Predictions of a model fitted to DFT (not calculations).

With ML-r2SCAN+D4, we obtain for (H3O)NO3 (nitric acid monohydrate) (Pna2_1) a static relative permittivity of 4.6.

With ML-r2SCAN+U, we obtain for CrSiO2 (P2/c) a predicted band gap of 0.0 eV.

Calculations on Fm-3m ThN(110) on P42/nmc HfO2(001) with ML-r2SCAN+rVV10 (remark: this method failed a lab check) yield an ideal work of separation of 2.0 J/m².

With ML-r2SCAN+U, we obtain for the (010) facet of ScCl2 (scandium dichloride) (P1) (from the bulk band edges) an ionization potential (IP) of 4.5 eV.

With ML-r2SCAN meta-GGA, we obtain for Sr2PN3(100) (Cmc2_1) an ionization potential (IP) of 2.0 eV.

Calculations on the Ga (010)/Ta3N5 (110) (pseudobrookite type) interface with ML-r2SCAN+rVV10 with HSE06 band edges yield a Schottky barrier to the conduction band of 0.3 eV.

With ML-r2SCAN meta-GGA, we obtain for Zn3Ga4Pd2Se10S (Pm) an optical dielectric constant calculated with r2SCAN of 8.

Calculations on Fm-3m Ir(100) on Pnma BeAl2O4(100) with ML-r2SCAN+rVV10 with HSE06 band edges (remark: this method failed a lab check) yield a Schottky barrier to the conduction band of 5.1 eV.